1. CdCO3·H2O (#15): ML-HSE06+D3 predicted band gap 5.33 eV
2. CsRbMgI4 (R3m): ML-HSE06 predicted band gap 4.23 eV
3. NaGaTe2 (#26): ML-GW (G0W0@r2SCAN) predicted band gap 1.65 eV
4. C10H10Cl2PtN2O2 (#15): ML-HSE06 predicted band gap 3.31 eV
5. Ca3MgHSN3 (#42): ML-HSE06 predicted band gap 2.74 eV
6. CdBeSe2 (#122): ML-DD-RSH-CAM with spin-orbit coupling predicted band gap 3.17 eV
7. RhGe3P3 (#4): ML-HSE06 predicted band gap 1.30 eV
8. Sb2TeS5 (Pmmn): ML-HSE06 predicted band gap 0.98 eV